Estimates, from a fitted model

# ML-estimated fundamental gap [eV]; ML-estimated isotropic shear modulus [GPa]; ML-estimated static dielectric constant
AgTa<sub>0.12</sub>Nb<sub>0.88</sub>O<sub>3</sub> = 2.79 60 200
Cs<sub>2</sub>TiLi<sub>2</sub>Te<sub>4</sub> = 1.77 7.5 8
Tl4SrSe3 = 1.07 14.7 36
CaLu2Mo3O13 = 3.60 37.3 11
RbAgGeS3 = 2.52 11.4 8
Pr3LuO6 = 4.35 58 20
NdNb₀.₈₅Ta₀.₁₅O₄ = 4.54 59 19
Sn<sub>0.97</sub>In<sub>0.03</sub>S = 1.09 20.2 32
GaB14Rh = 1.90 153 15
BiSe2GeBr = 1.12 13.5 24
EuNa₄As₂ = 0.96 18.3 14
Pb<sub>2</sub>AlCrO<sub>5</sub> = 2.31 48.9 28
In<sub>5</sub>Cu<sub>0.3</sub>Ag<sub>0.7</sub>S<sub>8</sub> = 1.52 22.3 13
Ba<sub>0.1</sub>Pb<sub>0.9</sub>S = 0.93 27.1 130
LaErSe<sub>3</sub> = 1.55 30.2 20
Er<sub>3</sub>BSe<sub>3</sub>O<sub>3</sub> (#2) = 2.11 33.2 15
CsTe<sub>0.15</sub>DyMgSe<sub>2.85</sub> = 2.58 15.7 11
S<sub>8</sub>Br<sub>2</sub>O<sub>11</sub> = 3.23 7.7 5.5
Sr<sub>1.53</sub>Eu<sub>0.47</sub>GeSe<sub>4</sub> = 1.99 18.3 12
Y<sub>4</sub>Se<sub>3</sub>O<sub>4</sub> = 1.86 37.7 19
Mg<sub>0.81</sub>Fe<sub>2</sub>Co<sub>0.19</sub>S<sub>4</sub> = 0.71 25.4 15
BiSb<sub>0.6</sub>Ce<sub>0.4</sub>TeS<sub>2</sub> = 0.45 20.6 90
Cr<sub>2</sub>SnIn<sub>2</sub>S<sub>7</sub> = 1.18 29.1 19
K<sub>0.3</sub>Rb<sub>0.7</sub>Nb<sub>3</sub>O<sub>8</sub> = 3.51 46.3 37